Approximate values from a learned model for materials that may not exist (not calculations):

Calculations on $\mathrm{V_{Te}}$ in silver cadmium aluminum telluride AgCd$_{2}$AlTe$_{4}$ [I-42m] with ML-HSE06 (remark: further charges may be stable) yield a transition level above valence band (0/-1) of 1.43 eV.

With ML-r²SCAN+rVV10, we obtain for a (0001)-oriented surface of sodium calcium arsenide Na$_{4}$CaAs$_{2}$ [R-3m] an ionization energy of 2.76 eV.

Calculations on amorphous Si51Sr43Sc6 oxide with ML-HSE06 (remark: a learned potential made the glass) yield an estimated gap with tail states of 5.41 eV.

With ML-r²SCAN, we obtain for a (0001)-oriented surface of manganese chromium vanadium telluride MnCr$_{6}$VTe$_{12}$ [P312] a work function of 4.46 eV.

Calculations on the titanium vanadium indium carbide Ti$_{27}$V$_{4}$In$_{12}$C$_{21}$ [Pmm2] with ML-r²SCAN yield a plasma frequency of 2.59 eV.

With ML-r²SCAN, we obtain for the praseodymium palladium phosphide Pr$_{2}$Pd$_{3}$P$_{4}$ [C222] a formation energy of -1.09 eV/atom.

With ML-r²SCAN+rVV10, we obtain for K$_{2}$SO$_{4}$ (001)/In$_{2}$S$_{3}$ (001) (remark: this method failed a lab check) a work of separation of 0.44 J/m².

With ML-HSE06 + spin-orbit coupling, we obtain for ZnS0.3125Se0.1875Te0.5/ZnSe0.6875Te0.3125 on GaAs(001) (remark: this method failed a lab check) a hole barrier from the first layer into the second of 0.04 eV.

With ML-r²SCAN, we obtain for the barium bismuth rhodium oxide Ba$_{3}$BiRhO$_{6}$ [R-3c] (remark: without LO-TO splitting) a highest zone-center phonon frequency of 528 cm-1.

Calculations on ZrBeBi intermetallic [P-3m1] with ML-r²SCAN yield a phonon-limited resistivity at 300 K of 44.3 μΩ cm.

With ML-r²SCAN, we obtain for Na$_{2}$In$_{3}$Sn$_{2}$B$_{4}$N$_{4}$ [P-1] a shear modulus of 23.2 GPa.

With ML-r²SCAN+rVV10, we obtain for amorphous Al52B22Y20Zr6 oxide (remark: a learned potential made the glass) a formation energy of -3.25 eV/atom.

With ML-r²SCAN, we obtain for a (01-12)-oriented surface of CaCN$_{2}$ [R-3m] a surface energy of 0.49 J/m2.

Calculations on the nickel platinum silicide Ni$_{3}$PtSi$_{2}$ [P4mm] with ML-r²SCAN yield a plasma frequency of 3.98 eV.

With ML-r²SCAN, we obtain for Ta8CoSi3 [Cmme] a phonon-limited resistivity at 300 K of 77 μΩ cm.

With ML-r²SCAN, we obtain for MoOs on top of HfO$_{2}$ (remark: a learned potential made the glass) a unrelaxed work of separation of 2.81 J/m².